compound, symmetry, system, functional, remark, result
orthorhombic Ba5Sr15Mn6Po4O40, #49, -, ML-r2SCAN+U, -, electron effective mass m* 1.27 mₑ
triclinic NaLi3AlTl2GaF12, #2, (20-3)-oriented surface, ML-r²SCAN, -, surface energy σ 0.36 J/m²
rhombohedral ordered Mg0.2Cd0.8S, #160, -, ML-r2SCAN+rVV10, -, electron effective mass m* 0.200 mₑ
melt-quenched amorphous Si-Zr-Na-B-O (cation ratio Si:Zr:Na:B = 43:30:22:5), -, -, ML-r²SCAN, a learned potential made the glass, static dielectric constant ε_0 8.8
amorphous W44B39Ge11Lu6 oxide, -, -, ML-r2SCAN with HSE06's shift, a learned potential made the glass; this method failed a lab check, estimated Tauc bandgap E_g 4.37 eV
Ba3AlP3, Cmce, -, ML-r2SCAN+rVV10, -, electron effective mass m* 0.62 mₑ
orthorhombic ThSi2N4, #62, (100)-oriented surface, ML-r²SCAN, -, ionization potential 4.24 eV
orthorhombic SrLaCuSeS2, #63, -, ML-r2SCAN+rVV10, -, electron effective mass m* 0.82 mₑ
cubic NbIn4Bi4, #220, -, ML-r²SCAN, -, intrinsic resistivity at 300 K 146 μΩ-cm
"melt-quenched amorphous gallium-silicon-tellurium-selenium (13 at.% Ga, 28 at.% Si, 45 at.% Te and 14 at.% Se)", -, -, ML-r2SCAN+D3, a learned potential made the glass, estimated electronic gap not counting tail states 1.49 eV
monoclinic Ta4Pd13Sn3, #13, -, ML-PBEsol, -, G 56 GPa
Fm-3m PaN (100) deposited on I4/mmm RbAgO (101), -, -, ML-r2SCAN+rVV10, this method failed a lab check, work of separation W_sep 1.53 J/m²
"film of F-43m CdTe (110) on Fd-3m Ge (111), lattice match 2", -, -, ML-r2SCAN+rVV10 with HSE06 band edges, -, barrier height for holes going from the film to the substrate -1.03 eV
tetragonal La3Ta2O6, #139, -, ML-r²SCAN, -, average linear thermal expansion coefficient at room temperature 7.6 10⁻⁶/K
monoclinic PbCr2(SeO3)4, #7, -, ML-r2SCAN+U, -, m_h 7.0 mₑ
melt-quenched amorphous IGTO (In:Sn:Ga = 80:15:5), -, -, ML-r²SCAN, a learned potential made the glass, static dielectric constant ε_0 15.8